crystal & functional & remark & Young's modulus [GPa] \\
\hline
melt-quenched amorphous HfO$_{2}$-Ta$_{2}$O$_{5}$-Nb$_{2}$O$_{5}$ (molar ratio 66.7:18:15.3) & ML-r2SCAN+rVV10 & a learned potential made the glass & 111 \\
melt-quenched amorphous SnO$_{2}$-ZnO-GeO$_{2}$ (molar ratio 68:20:12) & ML-r2SCAN+rVV10 & a learned potential made the glass & 117 \\
melt-quenched amorphous Ta$_{2}$O$_{5}$/La$_{2}$O$_{3}$-doped B$_{2}$O$_{3}$ (18 mol% Ta$_{2}$O$_{5}$ and 4 mol% La$_{2}$O$_{3}$) & ML-r2SCAN+rVV10 & a learned potential made the glass & 47.2 \\
melt-quenched amorphous Ta$_{2}$O$_{5}$-doped TiO$_{2}$ (13.6 mol% Ta$_{2}$O$_{5}$) & ML-r2SCAN+rVV10 & a learned potential made the glass & 113 \\
a-Co$_{51}$P$_{33}$Ta$_{16}$ & ML-r²SCAN & a learned potential made the glass; the modulus is about 15% above a fully relaxed glass's & 185 \\
melt-quenched amorphous Si$_{0.8}$W$_{0.2}$O$_{1.68}$N$_{0.34}$ & ML-r2SCAN+rVV10 & a learned potential made the glass & 79 \\
a-Co$_{77}$Si$_{13}$B$_{10}$ & ML-r²SCAN & a learned potential made the glass; the modulus is about 15% above a fully relaxed glass's & 170 \\
a-Nb$_{46}$Ga$_{46}$Si$_{8}$ & ML-r2SCAN+rVV10 & a learned potential made the glass & 143 \\
amorphous As50Y28Sr22 oxynitride with 47% N & ML-r2SCAN+rVV10 & a learned potential made the glass & 77 \\
melt-quenched amorphous Te$_{56}$Se$_{39}$P$_{5}$ & ML-r2SCAN+rVV10 & a learned potential made the glass & 17.0 \\
amorphous Si65N25B10 at 2.253 g/cm³ & ML-r2SCAN+rVV10 & a learned potential made the glass & 124 \\
amorphous Mo79Hf21 oxynitride with 50% N & ML-r2SCAN+rVV10 & a learned potential made the glass & 133 \\